cubic NaCl(100) on top of hexagonal GaN(10-10)
functional: ML-r2SCAN+rVV10
remark: this method failed a lab check
work of separation: 0.6 J/m²

Zn(0001)/X1 oxyorthosilicate-structured La2SiO5(100) interface
functional: ML-r2SCAN+rVV10 with HSE06 band edges
electron barrier: 2.5 eV

BiMgF5 (Immm)
functional: ML-r2SCAN meta-GGA
estimated band gap: 4.7 eV

C solute in hcp Co at 600 K
functional: ML-r2SCAN meta-GGA
free energy of segregation to grain boundaries: -0.6 eV

Ni3RhGe4 (#6)
functional: ML-r2SCAN meta-GGA
bulk modulus: 156 GPa

Sc(0001)/β-YF3-structured YF3(111) interface
functional: ML-r2SCAN+rVV10 with HSE06 band edges
electron barrier: 2.7 eV

Ca4ZrBeAg4Au (#164)
functional: ML-r2SCAN meta-GGA
estimated band gap: 0.0 eV

MgBeSc2O5 (#55), (100) surface
functional: ML-r2SCAN meta-GGA
surface energy: 1.4 J/m²

Y2AgSi3 (#191)
functional: ML-r2SCAN meta-GGA
plasma frequency: 3.4 eV

Sr2PbSe4 (#62), Bi atom occupying a Pb lattice site
functional: ML-HSE06 hybrid DFT
remark: further charges may be stable
transition level above valence band (+1/0): 1.2 eV

Cs3NaAu8Cl28 (#11)
functional: ML-r2SCAN+rVV10
remark: without LO-TO splitting
highest zone-center phonon: 399 cm⁻¹

MgxZn1−xO (x = 0.1875)/In0.1875Al0.375Ga0.4375N heterostructure, pseudomorphic on GaN(0001)
functional: ML-HSE06 + SOC
remark: this method failed a lab check
hole barrier from the first layer into the second: 0.0 eV

LaAl(BO3)2 (#148)
functional: ML-r2SCAN meta-GGA
electronic permittivity by r2SCAN: 3.3

amorphous indium silicon oxide (In0.63Si0.37O1.685)
functional: ML-r2SCAN meta-GGA
remark: a learned potential made the glass
static dielectric constant: 11

Y2Co(SeO4)2(TeO3)2 (#5), (10-3) surface, from the bulk band edges
functional: ML-r2SCAN+U
ionization energy: 6.8 eV

Pd(111) on TiO2(001) (anatase structure)
functional: ML-r2SCAN+rVV10 with HSE06 band edges
electron barrier: 0.7 eV

Ta2O5 (#59)
functional: ML-r2SCAN meta-GGA
bulk modulus: 187 GPa

B2P2O7F2 (#143)
functional: ML-r2SCAN meta-GGA
hole mass: 10 m_e

amorphous SiO2/HfO2 stack with an oxide layer whose cations are 50% actinium and 50% barium
functional: ML-r2SCAN meta-GGA
remark: a learned potential made the glass; this method failed a lab check; the HfO2 is largely crystalline
threshold shift: -1.01 V

amorphous Se66Al24Y10 oxynitride with 20% N
functional: ML-r2SCAN meta-GGA
remark: a learned potential made the glass
estimated gap with tail states: 2.7 eV

TbMoB4 (Pbam), Zr on Tb's site
functional: ML-HSE06 hybrid DFT
remark: further charges may be stable; 4f levels left out
transition level above valence band (+1/0): 0.5 eV

VCrO3 (#2)
functional: ML-HSE06 hybrid DFT
electronic permittivity: 5.4

crystalline IrNb on amorphous HfO2
functional: ML-r2SCAN meta-GGA
remark: a learned potential made the glass; this method failed a lab check
effective work function: 4.2 eV

KSi6N4 (#9)
functional: ML-r2SCANh
formation energy: -0.8 eV per atom